Approximate values: calculated results with some random noise added.

Checked the approximate HSE 3D migration energy barrier Em for C migration by the interstitial mechanism in Ge (Fd-3m, diamond-cubic, charge 0, unpaired electrons: 2) and got 0.3 eV.
In the case of F migration by the vacancy mechanism in BeO (P63mc, wurtzite, on O's site, paired with a vacancy of O, charge +3) (remark: The guest and the vacancy have formal charges of one sign, so they may repel, and be kept together only by the definition), the E_mig within the (0 0 1) plane from approximate r²SCAN is 2.1 eV.
Our approximate r²SCAN estimate of the formation energy of a vacancy for Ir-vacancy-assisted migration of Ir-site Mg in cubic Ir (Fm-3m, cubic, fcc) is about 1.6 eV.
System: the interface of In0.5Ga0.5P on GaAs(001); functional: approximate r²SCAN; valence-band edge of In0.5Ga0.5P above that of GaAs: about -0.22 eV.
Result for substitutional F on the O site neighboring substitutional Y on the Hf site (F_{O}–Y_{Hf}) in zircon-type HfSiO4, approximate r²SCAN level, ΔE relative to the closest pair (lowest found, q = 0, d = 4.35 Å): about 0.27 eV.
Approximate r2SCAN with HSE06 band edges puts the n-type SBH for VB2 deposited on N-terminated diamond(100) (remark: this method failed its lab check) at 3.07 eV.
